Machine-learning estimates, not calculations

crystal  space group  system  theory  result
monoclinic HfO2  -  nearest-neighbor pair of a sodium atom at an interstitial site and substitutional sulfur on the oxygen sublattice  estimated HSE06  binding energy (positive if they attract) (S_O(+6) + Na_i(+1) → S_O–Na_i(+7)) -1.12 eV
3C-SiC  F-43m  Ge_C-V_C complex  surrogate HSE06  binding energy (positive if they attract) (Ge_C(0) + v_C(+2) → Ge_C–v_C(+2)) 0.9 eV
α-Al2O3  -  complex of Si on the Al site and Sn at an Al site  ML-HSE06  binding energy (attraction positive) for Si_Al(-1) + Sn_Al(-1) → Si_Al–Sn_Al(-2) 1 eV
β-Si3N4  -  substitutional Ga on the Si site next to Ga at a site normally held by Si  ML-estimated HSE06  binding energy (attraction positive) for Ga_Si(0) + Ga_Si(0) → Ga_Si–Ga_Si(0) 0.38 eV
α-GaN  -  Lu_Ga substitution beside substitutional C on the N sublattice  estimated HSE06  binding energy (attraction positive) for C_N(+3) + Lu_Ga(0) + 2 h⁺ → C_N–Lu_Ga(+5) 0.74 eV
monoclinic Ga2O3  -  Ca on Ga's site next to interstitial Be  estimated HSE06  binding energy for all-neutral constituents 4.33 eV
rutile SnO2  -  Ga_Sn-Ni_i pair  ML-predicted HSE06  binding energy of the +2 complex 1.33 eV
crystalline InGaZnO4, with Ga and Zn ordered in rows  -  extra, interstitial gallium atom beside interstitial chromium  estimated HSE06  binding energy (Fermi level at mid-gap) -0.99 eV
silicon  -  nearest-neighbor pair of Pd substituting for Si and an Ag_Si substitution  ML-estimated HSE06  binding energy (positive if they attract) (Ag_Si(0) + Pd_Si(0) → Ag_Si–Pd_Si(0)) 1.58 eV
quartz-type GeO2  -  S occupying one O site as a nearest neighbour of the Al-on-Ge substitution  ML-predicted HSE06  charge-neutral pair binding energy 1.42 eV
HfSiO4  I41/amd  La_Si-Re_Hf complex  ML-predicted HSE06  complex binding energy for total charge -1 0.59 eV
α-quartz SiO2  -  nearest-neighbor pair of interstitial H and substitutional Nb on the Si sublattice  ML-estimated HSE06  binding energy (positive if they attract) (Nb_Si(0) + H_i(-1) → Nb_Si–H_i(-1)) 1.2 eV
Hf0.5Zr0.5O2 in hafnia's polar orthorhombic form, with Hf and Zr in alternate (001) planes  -  N on O's site next to W on Zr's site  surrogate HSE06  energy lowering upon pairing, N_O(-1) + W_Zr(-1) → N_O–W_Zr(-2) -0.04 eV
bixbyite In2O3  -  vacancy of In next to a vacancy of In  ML-predicted HSE06  energy gain upon v_In(0) + v_In(+1) → v_In–v_In(+1) 1.43 eV